Surrogate-model predictions

ML-estimated r2SCAN+rVV10 predicts that C49 ZrSi2(010) deposited on tetragonal TiAlN2(001) [rock salt (100)] has an interface separation energy of 2.67 J/m2.

ML-estimated r2SCAN+rVV10 predicts that Pm-3m CoAl(110) on F-43m YNiBi(110) (remark: this method failed a lab check: work of separation) has an interface separation energy of 2.35 J/m2.

ML-estimated r2SCAN+rVV10 predicts that trigonal PtSe2(0001) deposited on TiSi2(010) (Fddd) has an interface separation energy of 0.87 J/m2.

ML-estimated r2SCAN+rVV10 gives hexagonal La(0001) deposited on ZrSi2-type HfGe2(001) an interface separation energy of 2.52 J/m2.

ML-estimated r2SCAN+rVV10 gives hexagonal Mg(10-11) deposited on hexagonal CuS(0001) an interface separation energy of 1.76 J/m2.

ML-estimated r2SCAN+rVV10 gives Im-3m Li(100) on Pnma Sr2Ge(100) (remark: this method failed a lab check: work of separation) an interface separation energy of 0.85 J/m2.

ML-estimated r2SCAN+rVV10 predicts that hexagonal Mg(0001) deposited on hexagonal Hf(10-10) has an interface separation energy of 2.44 J/m2.

ML-estimated r2SCAN+rVV10 predicts that I41md NbP(101) on P63/mcm Hf5Ge3(10-11) has an interface separation energy of 3.59 J/m2.

ML-estimated r2SCAN+rVV10 predicts that hexagonal Hf5Ge3(0001) deposited on rhombohedral CuInO2(01-12) (remark: this method failed a lab check: work of separation) has an interface separation energy of 2.75 J/m2.

ML-estimated r2SCAN+rVV10 gives tetragonal TiGa3(101) deposited on fcc Al(100) an interface separation energy of 2.29 J/m2.

ML-estimated r2SCAN+rVV10 gives tetragonal InBi(001) deposited on tetragonal TiAl3(001) an interface separation energy of 1.42 J/m2.

ML-estimated r2SCAN+rVV10 predicts that A15 Nb3Au(111) deposited on trigonal La2O2S(0001) (remark: this method failed a lab check: work of separation) has an interface separation energy of 2.58 J/m2.

ML-estimated r2SCAN+rVV10 gives P42/ncm AuBr(001) on Pna21 ZnCl2(100) an interface separation energy of 0.21 J/m2.

ML-estimated r2SCAN+rVV10 predicts that tetragonal Mo5Si3(100) deposited on α-V3S(110) has an interface separation energy of 4.22 J/m2.

ML-estimated r2SCAN+rVV10 predicts that P63/mmc V2AlC(0001) on R-3 SbI3(0001) (remark: this method failed a lab check: work of separation) has an interface separation energy of 1.79 J/m2.

ML-estimated r2SCAN+rVV10 predicts that AlB2-type YSi2(10-11) deposited on hexagonal HfB2(10-11) has an interface separation energy of 2.38 J/m2.

ML-estimated r2SCAN+rVV10 predicts that A-type Nd2O3(01-11) deposited on hexagonal WSe2(0001) has an interface separation energy of 0.36 J/m2.

ML-estimated r2SCAN+rVV10 predicts that CuPd(110) on YF3(111) (β-YF3 structure) (remark: this method failed a lab check: a work of adhesion's change between two substrates) has a work of interfacial separation per unit area of 0.59 J/m2.

ML-estimated r2SCAN+rVV10 gives the BaF2(110)–Zr(0001) interface (remark: this method failed a lab check: a work of adhesion's change between two substrates) a work of interfacial separation per unit area of 0.93 J/m2.

ML-estimated r2SCAN+rVV10 predicts that cubic ZrRh3(110) deposited on tetragonal Nb3B2(110) has an interface separation energy of 5.05 J/m2.

ML-estimated r2SCAN+rVV10 predicts that the Nb-terminated Nb2AlC(0001)–Cu(001) interface (remark: this method has passed no lab check, and failed one on pairs that react) has a work of interfacial separation per unit area of 4.53 J/m2.

ML-estimated r2SCAN+rVV10 predicts that bcc Cr(110) deposited on rhombohedral Sb2Te2Se(0001) (remark: this method failed a lab check: work of separation) has an interface separation energy of 1.51 J/m2.

ML-estimated r2SCAN+rVV10 predicts that monoclinic TaAs2(10-1) deposited on orthorhombic BaPd(010) has an interface separation energy of 1.53 J/m2.

ML-estimated r2SCAN+rVV10 predicts that cubic Ti2C(111) deposited on trigonal La2O2Se(0001) (remark: this method failed a lab check: work of separation) has an interface separation energy of 2.17 J/m2.

ML-estimated r2SCAN+rVV10 gives tetragonal InGaSb2(100) [zincblende (110)] deposited on tetragonal AgGaSe2(101) an interface separation energy of 0.62 J/m2.

ML-estimated r2SCAN+rVV10 gives C15 YNi2(100) deposited on cubic Ir(110) an interface separation energy of 4.64 J/m2.

ML-estimated r2SCAN+rVV10 gives hexagonal AuSn(0001) deposited on orthorhombic La3TaO7(110) (remark: this method failed a lab check: work of separation) an interface separation energy of 0.99 J/m2.

ML-estimated r2SCAN+rVV10 gives R-3m PdCoO2(0001) on Pm-3m Fe4N(111) an interface separation energy of 5.76 J/m2.

ML-estimated r2SCAN+rVV10 predicts that cubic Rb2PbCl6(110) deposited on orthorhombic Gd3NbO7(100) has an interface separation energy of 1.69 J/m2.

ML-estimated r2SCAN+rVV10 predicts that hexagonal NbAu2(11-20) deposited on cubic GaP(111)B (remark: this method failed a lab check: work of separation) has an interface separation energy of 2.29 J/m2.

ML-estimated r2SCAN+rVV10 predicts that tetragonal Ba2Nb5O9(001) deposited on trigonal BaMg2Bi2(0001) (remark: this method failed a lab check: work of separation) has an interface separation energy of 1.11 J/m2.

ML-estimated r2SCAN+rVV10 predicts that C49 ZrSi2(010) deposited on bcc V(100) has an interface separation energy of 4.8 J/m2.